Surrogate-model predictions

* ZrSi (001) grown on NiSi (011): ML-predicted r²SCAN+rVV10 work of separation 2.98 J/m²
* Ru5Si3 (110) grown on Hf5Ge3 (10-10): ML-predicted r²SCAN+rVV10 work of separation 4.7 J/m²
* CsF (100) grown on La2O2S (0001): ML-predicted r²SCAN+rVV10 work of separation 0.37 J/m²
* CoPt (101) grown on Sc5Si3 (10-10): ML-predicted r²SCAN+rVV10 work of separation 4.13 J/m²
* TaNi2 (001) grown on NbSi2 (10-10): ML-predicted r²SCAN+rVV10 work of separation 4.59 J/m²
* P-6m2 ZrTe(10-10) on Pnma Cd2GeAs4(001): ML-predicted r²SCAN+rVV10 (remark: this method failed a lab check: work of separation) work of separation 0.42 J/m²
* Fe3Al (100) grown on HfTe2 (0001): ML-predicted r²SCAN+rVV10 work of separation 1.23 J/m²
* CeO2 (111) grown on Si (100): ML-predicted r²SCAN+rVV10 work of separation 1.82 J/m²
* Ni2Si (101) grown on YGa2 (0001): ML-predicted r²SCAN+rVV10 work of separation 3.24 J/m²
* Fm-3m Ir(110) on P63/mmc Ru(10-10): ML-predicted r²SCAN+rVV10 work of separation 5.45 J/m²
* Ca (110) grown on Rb2S (111): ML-predicted r²SCAN+rVV10 (remark: this method failed a lab check: work of separation) work of separation 0.39 J/m²
* WSi2 (001) grown on KMgF3 (100): ML-predicted r²SCAN+rVV10 (remark: this method failed a lab check: work of separation) work of separation 0.51 J/m²
* HfN (100) grown on InAs (100): ML-predicted r²SCAN+rVV10 (remark: this method failed a lab check: work of separation) work of separation 1.73 J/m²
* Fe3Si (110) grown on LaOF (001): ML-predicted r²SCAN+rVV10 (remark: this method failed a lab check: work of separation) work of separation 1.06 J/m²
* CaAg (111) grown on MoP2 (111): ML-predicted r²SCAN+rVV10 work of separation 2.07 J/m²
* Os(0001) on AlF3(10−10) (rhombohedral trifluoride structure): ML-predicted r²SCAN+rVV10 (remark: this method failed a lab check: a work of adhesion's change between two substrates) work of separation 0.34 J/m²
* YPd3 (111) grown on CoAl (100): ML-predicted r²SCAN+rVV10 work of separation 3.86 J/m²
* Ga (001) grown on Co2MnSi (110): ML-predicted r²SCAN+rVV10 work of separation 2.66 J/m²
* In (110) grown on TiTe2 (0001): ML-predicted r²SCAN+rVV10 work of separation 0.51 J/m²
* PdCoO2 (01-12) grown on CoAl (110): ML-predicted r²SCAN+rVV10 work of separation 2.88 J/m²
* Ir (111) grown on Cu2GeTe3 (010): ML-predicted r²SCAN+rVV10 work of separation 2.23 J/m²
* Ta (110) grown on Tc (10-10): ML-predicted r²SCAN+rVV10 work of separation 5.56 J/m²
* BiAlO3 (11-20) grown on LiB3O5 (100): ML-predicted r²SCAN+rVV10 work of separation 1.77 J/m²
* LaRh2 (111) grown on Cu3Au (111): ML-predicted r²SCAN+rVV10 work of separation 2.81 J/m²
* LaCuO3 (01-12) grown on NbIr3 (100): ML-predicted r²SCAN+rVV10 work of separation 5.72 J/m²
* RhTe (10-11) grown on TaSi2 (10-10): ML-predicted r²SCAN+rVV10 work of separation 3.44 J/m²
* P6/mmm ThNi2(10-10) on P-3m1 AgScSe2(10-14): ML-predicted r²SCAN+rVV10 (remark: this method failed a lab check: work of separation) work of separation 2.25 J/m²
* CaSc2O4 (001) grown on YOF (0001): ML-predicted r²SCAN+rVV10 work of separation 1.04 J/m²
* MgCu2 (111) grown on trigonal GeO2 (10-11): ML-predicted r²SCAN+rVV10 (remark: this method failed a lab check: work of separation) work of separation 2.61 J/m²
* NdCd (100) grown on Ti6Ge5 (010): ML-predicted r²SCAN+rVV10 work of separation 2.69 J/m²
* Sb (0001)/ZrC (110) (rock salt type) interface: ML-predicted r²SCAN+rVV10 (remark: this method has passed no lab check, and failed one on pairs that react) work of separation 1.81 J/m²
* P4/nmm BiOBr(001) on P-4m2 Si3Ge(110) [diamond structure (100)]: ML-predicted r²SCAN+rVV10 work of separation 0.32 J/m²